Estimated by a model fitted to DFT

| Formula | Method | Remark | Interfacial work of separation [J/m²] |
|---|---|---|---|
| P63/mmc Ti2AlN(0001) on P-3m1 CaCd2Sb2(0001) | ML-estimated r2SCAN+rVV10 | this method failed a lab check: work of separation | 2.58 |
| ZrMo2(110) grown on RbNdO2(10-14) | ML-estimated r2SCAN+rVV10 | this method failed a lab check: work of separation | 1.32 |
| PtGe(001) grown on ThSe(100) | ML-estimated r2SCAN+rVV10 | - | 1.91 |
| B6As(10-11) grown on ZrS3(001) | ML-estimated r2SCAN+rVV10 | - | 1.36 |
| scheelite-type SrMoO4(001)–Rh(111) interface | ML-estimated r2SCAN+rVV10 | this method failed a lab check: a work of adhesion's change between two substrates | 0.95 |
| P6/mmm LaGa2(0001) on P-3m1 CaMg2Bi2(0001) | ML-estimated r2SCAN+rVV10 | this method failed a lab check: work of separation | 1.41 |
| Bi2Ir2O7(100) grown on Ta2Se3(10-1) | ML-estimated r2SCAN+rVV10 | - | 0.92 |
| Nb(110) grown on Na(100) | ML-estimated r2SCAN+rVV10 | - | 1.03 |